Estimates, from a fitted model

For each compound: ML-estimated energy of formation [eV/atom]; ML-estimated thermal conductivity [W/(m K)]; ML-estimated melting temperature [K]; ML-estimated linear thermal expansion coefficient [10⁻⁶/K]; ML-estimated rigidity modulus [GPa]
Ce-In-Ni compound CeInNi2 = -0.41 14.5 1376 13.8 33.2
CsAuBr4 = -0.88 0.391 566 38.0 4.68
H0.346Mg0.346Pd0.848Au0.46 (space group Pm-3m) = -0.39 61 1243 14.8 43.3
erbium iron sulfide (ErFeS3) = -1.45 1.71 1473 12.7 36.8
scandium yttrium hydride (Sc0.67Y0.33H1.92) (space group Fm-3m, cubic) = -0.73 39.2 1517 13.9 62
NiC (nickel monocarbide) = 0.16 32.5 1373 10.4 94
Si4Pd3S11 = -0.69 8.5 1057 12.5 12.7
potassium sodium ytterbium chloride (K2NaYbCl6) = -2.40 1.21 979 26.4 11.0
SbVNi2 = -0.28 12.6 1423 13.3 43.7
NaCaN = -0.53 4.65 1238 18.9 37.0
Pt-Rh compound Pt3Rh (space group Pmmn, orthorhombic) = 0.01 55 1880 9.3 82
lanthanum potassium chloride (LaKCl4) (space group Pnma, orthorhombic) = -2.63 1.22 960 25.4 11.2
cobalt molybdenum germanide (Co2MoGe) (space group Fm-3m, cubic) = -0.21 16.2 1660 10.3 74
gallium carbide (Ga2C6) = 0.34 44.1 1345 10.9 50
BaBr2O4 = -1.01 1.22 728 30.0 13.3
potassium silver sulfide (KAgS) = -0.79 1.07 1075 26.9 16.1